Machine-learning estimates (not first-principles results):

ML-r²SCAN run on CaYPd5P2 (P4/mmm) finished: plasmonic quality factor −ε_1/ε_2 at 633 nm = 0.31